* junction between SrZrO3 and Y0.5Bi0.5ScO3 on Ba0.5Sr0.5TiO3(001): an ML model of a dielectric-dependent hybrid+SOC (remark: this method failed a lab check) conduction band step from SrZrO3 to Y0.5Bi0.5ScO3 -0.27 eV
* junction between KNbO3 and Ba0.5Pb0.5TiO3 on Sr0.5Ca0.5SnO3(001): an ML model of a dielectric-dependent hybrid+SOC (remark: this method failed a lab check) conduction band step from KNbO3 to Ba0.5Pb0.5TiO3 0.38 eV
* BaTiO3/K0.5Na0.5NbO3 on Y0.5Bi0.5ScO3(001): an ML model of a dielectric-dependent hybrid+SOC (remark: this method failed a lab check) conduction band step from BaTiO3 to K0.5Na0.5NbO3 -0.36 eV
* junction between β-Ga2O3 and β-Al1.5In0.5O3 on β-AlIn0.25Ga0.75O3(010): an ML model of a dielectric-dependent hybrid+SOC (remark: this method failed a lab check) conduction band step from β-Ga2O3 to β-Al1.5In0.5O3 0.81 eV
* junction between β-Al0.5In0.25Ga1.25O3 and β-Al1.25Ga0.75O3 on β-Al1.25In0.25Ga0.5O3(−201): an ML model of a dielectric-dependent hybrid+SOC (remark: this method failed a lab check) conduction band step from β-Al0.5In0.25Ga1.25O3 to β-Al1.25Ga0.75O3 0.79 eV
* junction between β-Al0.75Ga1.25O3 and β-Al1.25In0.25Ga0.5O3 on β-Al0.5Ga1.5O3(010): an ML model of a dielectric-dependent hybrid+SOC (remark: this method failed a lab check) conduction band step from β-Al0.75Ga1.25O3 to β-Al1.25In0.25Ga0.5O3 -0.07 eV
* junction between Sr0.5Pb0.5ZrO3 and BaSn0.25Ti0.75O3 on La0.5Bi0.5In0.5Y0.5O3(001): an ML model of a dielectric-dependent hybrid+SOC (remark: this method failed a lab check) conduction band step from Sr0.5Pb0.5ZrO3 to BaSn0.25Ti0.75O3 -1.74 eV
* KTa0.75Nb0.25O3/SrHfO3 on LaGa0.25Sc0.75O3(001): an ML model of a dielectric-dependent hybrid+SOC (remark: this method failed a lab check) conduction band step from KTa0.75Nb0.25O3 to SrHfO3 2.63 eV
* junction between CaSnO3 and NaSbO3 on AgSbO3(001): an ML model of a dielectric-dependent hybrid+SOC (remark: this method failed a lab check) conduction band step from CaSnO3 to NaSbO3 -1.87 eV
* junction between PbTiO3 and La0.5Y0.5ScO3 on LaAl0.5Ga0.5O3(001): an ML model of a dielectric-dependent hybrid+SOC (remark: this method failed a lab check) conduction band step from PbTiO3 to La0.5Y0.5ScO3 2.91 eV
* β-Ga2O3/β-Al0.25Ga1.75O3 on β-Al0.5In0.5GaO3(010): an ML model of a dielectric-dependent hybrid+SOC (remark: this method failed a lab check) conduction band step from β-Ga2O3 to β-Al0.25Ga1.75O3 0.22 eV
* junction between LaLu0.75Y0.25O3 and PbSnO3 on AgTa0.25Nb0.75O3(001): an ML model of a dielectric-dependent hybrid+SOC (remark: this method failed a lab check) conduction band step from LaLu0.75Y0.25O3 to PbSnO3 -3.30 eV